Surrogate-model predictions for materials that may not exist (not first-principles results)

Task: estimate the ML-r2SCAN+rVV10 result for melt-quenched amorphous Sn$_{0.83}$La$_{0.17}$O$_{1.915}$ (remark: a learned potential made the glass).
Answer: E$_{form}$ -2.1 eV per atom

Q: What does ML-r2SCAN+rVV10 give for the (1 0 0) monoclinic ordered Ge$_2$Te$_{0.5}$S$_{0.5}$ surface (space group P2$_1$/m)?
A: The vacuum work function is 4.5 eV.